Zn2Ge3O8 [#12], calculated at 300 K / ML-r2SCAN / lattice contribution to the thermal diffusivity: 4.6 mm²/s
AgMg2ScS4 [#10], calculated at 300 K / ML-r2SCAN / lattice contribution to the thermal diffusivity: 0.82 mm²/s
AuScS2 [#166], calculated at 300 K / ML-r2SCAN / lattice contribution to the thermal diffusivity: 4.7 mm²/s
Li3Al3Ga10Ge7 [#6], calculated at 300 K / ML-r2SCAN / lattice contribution to the thermal diffusivity: 1.28 mm²/s
ZnCuO2 [#186], calculated at 300 K / ML-r2SCAN+U / lattice contribution to the thermal diffusivity: 6.9 mm²/s
ZnCdGe2Sb4 [#82], calculated at 300 K / ML-r2SCAN / lattice contribution to the thermal diffusivity: 6.1 mm²/s
AgMn(IO3)4 [#2], calculated at 300 K / ML-r2SCAN / lattice contribution to the thermal diffusivity: 0.53 mm²/s
Sn3BCNCl2 [#11], calculated at 300 K / ML-r2SCAN / lattice contribution to the thermal diffusivity: 0.96 mm²/s
Zn2ScNbO6 [#15], calculated at 300 K / ML-r2SCAN / lattice contribution to the thermal diffusivity: 2.37 mm²/s
Sr-hardystonite (Sr2ZnSi2O7), calculated at 300 K / ML-r2SCAN / lattice contribution to the thermal diffusivity: 1.09 mm²/s
Ti2GeO6 [#12], calculated at 300 K / ML-r2SCAN+rVV10 / lattice contribution to the thermal diffusivity: 3.59 mm²/s
MgPo2 [#58], calculated at 300 K / ML-r2SCAN / lattice contribution to the thermal diffusivity: 1.84 mm²/s
PtLaTaO6 [#102], calculated at 300 K / ML-r2SCAN+U / lattice contribution to the thermal diffusivity: 2.07 mm²/s
K2LiSbS4 [I-42m], at 300 K / ML-r2SCAN+rVV10 / lattice contribution to the thermal diffusivity: 0.79 mm²/s
GeNb2O6 [#160], calculated at 300 K / ML-r2SCAN / lattice contribution to the thermal diffusivity: 0.81 mm²/s
BaMg2Ga16AsN17 [#2], calculated at 300 K / ML-r2SCAN / lattice contribution to the thermal diffusivity: 7.0 mm²/s
Cu2MgGeSe4 [#31], calculated at 300 K / ML-r2SCAN / lattice contribution to the thermal diffusivity: 2.38 mm²/s
Na2HgSiSe4 [#82], calculated at 300 K / ML-r2SCAN+rVV10 / lattice contribution to the thermal diffusivity: 0.294 mm²/s
Sr24TlGa7N24 [#2], calculated at 300 K / ML-r2SCAN / lattice contribution to the thermal diffusivity: 0.95 mm²/s
Pa3Be5ZnInN10 [#160], calculated at 300 K / ML-r2SCAN / lattice contribution to the thermal diffusivity: 2.96 mm²/s
Sr2AlGeP [#11], calculated at 300 K / ML-r2SCAN+rVV10 / lattice contribution to the thermal diffusivity: 1.90 mm²/s
monoclinic CdSiO3, calculated at 300 K / ML-r2SCAN / lattice contribution to the thermal diffusivity: 1.08 mm²/s
MgZrNi2Sb2 [#122], calculated at 300 K / ML-r2SCAN / lattice contribution to the thermal diffusivity: 4.2 mm²/s
Pb2CdPuO6 [#58], calculated at 300 K / ML-r2SCAN+U / lattice contribution to the thermal diffusivity: 0.56 mm²/s
Mg2HgTe3 [#43], calculated at 300 K / ML-r2SCAN / lattice contribution to the thermal diffusivity: 0.80 mm²/s
AcCoSeO6 [P312], at 300 K / ML-r2SCAN+U / lattice contribution to the thermal diffusivity: 4.8 mm²/s
CaWO3 [Pnma], at 300 K / ML-r2SCAN / lattice contribution to the thermal diffusivity: 2.51 mm²/s
Ba4Ho6Pa2Co5O23 [C2], at 300 K / ML-r2SCAN+U / lattice contribution to the thermal diffusivity: 0.88 mm²/s
AcNi2Bi5S11 [#38], calculated at 300 K / ML-r2SCAN+rVV10 / lattice contribution to the thermal diffusivity: 0.60 mm²/s
NbS3 [#11], calculated at 300 K / ML-r2SCAN+rVV10 / lattice contribution to the thermal diffusivity: 4.1 mm²/s
Cs5SnAs3 [#220], calculated at 300 K / ML-r2SCAN+rVV10 / lattice contribution to the thermal diffusivity: 0.343 mm²/s
CdSiTeO6 [P312], at 300 K / ML-r2SCAN / lattice contribution to the thermal diffusivity: 4.3 mm²/s